Task: estimate the ML-r2SCAN with HSE06 band edges result for C on O's site in Mg2Ti3O8 (P63mc) (remark: further charges may be stable).
Answer: transition level above valence band (+1/0) 3.0 eV

Q: What does ML-r2SCAN with HSE06 band edges give for LaSe on 6H-SiC(000-1) (remark: this method failed a lab check)?
A: The electron barrier is 2.6 eV.

Task: estimate the ML-r2SCAN result for the aluminum vanadium oxide Al2V4O13 (C2/m).
Answer: mean electron effective mass 2.4 electron masses

Q: What does ML-r2SCAN+rVV10 with HSE06 band edges give for Fm-3m BaF2(111) on Ima2 Sr2In2O5(100)?
A: The valence offset (film less substrate) is -4.2 eV.

Q: What does ML-r2SCAN with hybrid band edges give for amorphous HfZnO3/4H-SiC (remark: a learned potential made the glass; this method failed a lab check)?
A: The electron barrier is -0.1 eV.

Task: estimate the ML-PBEsol result for the niobium germanide NbGe (Cmcm).
Answer: resistivity at 300 K 44 μΩ cm

Task: estimate the ML-r2SCAN+U result for Mn3Cr(PO4)4 (Pm).
Answer: estimated band gap 1.0 eV

Q: What does ML-r2SCAN give for the strontium zinc oxide Sr4ZnO5 (P-1) (remark: without LO-TO splitting)?
A: The highest zone-center phonon frequency is 526 cm⁻¹.